# Learned estimates of DFT results for possibly hypothetical materials

Q: What does ML-HSE06 + spin-orbit coupling give for the InGaAs (87.5% In)–In0.5Al0.5As0.875Sb0.125 heterointerface, coherently strained to (001)-oriented InP (remark: this method failed a lab check)?
A: The hole barrier from the first layer into the second is 0.17 eV.

Q: What does ML-r2SCAN+U give for V5Zn2CoCuO15 (P21, monoclinic)?
A: The shear modulus is 33.5 GPa.

Q: What does ML-r2SCAN+rVV10 give for Te3H6NNaO4 (P21/c, monoclinic)?
A: The predicted band gap is 2.21 eV.

Task: estimate the ML model of the study of adsorption in HSE06+D4 (starting from r2SCAN+rVV10's structures) result for La3Si(001) surface (Pnma, orthorhombic).
Answer: adsorption energy of CO by HSE06+D4 -2.94 eV